A fitted model's guesses for known or invented materials (not first-principles results).

Task: estimate the ML-r²SCAN+rVV10 result for C16H14N2O5 in P-1.
Answer: electron band mass 8.1 m_e